the Ruddlesden-Popper Ca3Ti2O7(100)/half-Heusler HoNiSb(110) heterojunction was studied in ML-r2SCAN+rVV10 with HSE06 band edges (remark: 4f levels left out), where its valence band offset (Ca3Ti2O7 relative to HoNiSb) equals -3.69 eV.
the cubic PbS(100)/rock-salt LiH(100) heterojunction was studied in ML-r2SCAN+rVV10 with HSE06 band edges, where its valence band offset (PbS relative to LiH) equals 1.05 eV.
Within ML-r2SCAN+rVV10 with HSE06 band edges, the cubic RuSi(110)/TiO2(112) [I41/amd] heterojunction is found to have a valence band offset (RuSi relative to TiO2) of 3.13 eV.
Within ML-r2SCAN+rVV10 with HSE06 band edges, I-42m Cu2HgGeS4(001) on P-3m1 Ge2Sb2Te5(0001) is found to have a valence band offset (Cu2HgGeS4 relative to Ge2Sb2Te5) of -0.44 eV.
Within ML-r2SCAN+rVV10 with HSE06 band edges, the tetragonal InGaP2(112) [zincblende (110)]/tetragonal SnO2(100) heterojunction is found to have a valence band offset (InGaP2 relative to SnO2) of 2.82 eV.
Within ML-r2SCAN+rVV10 with HSE06 band edges, the rhombohedral Bi4Te3(10-14)/rhombohedral AgScO2(0001) heterojunction is found to have a valence band offset (Bi4Te3 relative to AgScO2) of 1.22 eV.
Within ML-r2SCAN+rVV10 with HSE06 band edges, the tetragonal Si3Ge(110) [diamond structure (100)]/cubic LaP(100) heterojunction is found to have a valence band offset (Si3Ge relative to LaP) of 0.11 eV.
the MoSi2-type OsAl2(001)/tetragonal Sr3Ti2O7(001) heterojunction, fit 2 was studied in ML-r2SCAN+rVV10 with HSE06 band edges, where its valence band offset (OsAl2 relative to Sr3Ti2O7) equals 2.95 eV.